Approximate values from a learned model for materials that may not exist (not simulated directly)

Calculations on Cs₄La₃ScO₈ (R-3m) with ML-r²SCAN+SOC yield a linear spin-splitting coefficient of the conduction band of 0.0000 eV Å.

With ML-r²SCAN+rVV10, we obtain for AlTe (aluminium monotelluride) (R3m) an energy separation to the next conduction band of 0.55 eV.